| Formula | Theory | Remark | Estimated gap without tail states [eV] |
|---|---|---|---|
| a-Se-S-Ga-As (25 at.% S, 13 at.% Ga and 9 at.% As, balance Se) | ML-HSE06 | a learned potential made the glass | 1.97 |